Estimates, from a fitted model

For each compound: ML-estimated formation energy [eV atom⁻¹]; ML-estimated Young's modulus [gigapascals]
Ti4.29Zr0.71Pb3, -0.28 118
Ho2NbAg7Te3S6, -0.77 45.1
Cs2NaNF6, -2.26 28.9
Nb2SmAs4, -0.88 161
Ca3LiClO2F8, -3.00 52
Nd2ZnO4, -3.17 151
Ba3Co2Ni2O8, -2.04 104
Gd2SnGeRu2O11, -2.28 162
ScSb0.03P0.97, -1.68 160
Bi2Sn3S6, -0.45 47.8
Ga3Mn2H9O13, -1.53 111
As0.37P0.63, -0.04 56
MnNa2O3, -1.95 127
Cd2Yb, -0.35 59
AgBS2, -0.36 62
Sr2Lu5ClS9, -2.37 92
Rb3BF6, -3.12 28.0
Co2MoGe, -0.21 200
Eu2BC2Cl, -1.03 73
Cu0.92Ru0.25Ni1.82S4, -0.43 90
ZnCs4C2O7, -1.91 30.9
GdEuO3, -3.62 169
Mn1.38Ge2.62, -0.07 150
AlBr, -0.88 30.2
MnAg2O3, -1.01 79
NbNaBr6, -1.20 16.8
FeCe2N3, -1.48 204
DyFO, -4.22 188
CaEuH4, -0.69 74
Pt2Ho4C5, -0.64 166
LuNaK2Cl6, -2.42 27.5
ZrSe7P2, -0.56 27.0